Learned estimates of DFT results for real and hypothetical materials

Within ML-r2SCAN+rVV10 with HSE06 band edges, InTaO<sub>4</sub>(110)/Zr<sub>3</sub>GeO<sub>8</sub>(001) is found to have a valence offset (film less substrate) of 0.07 eV.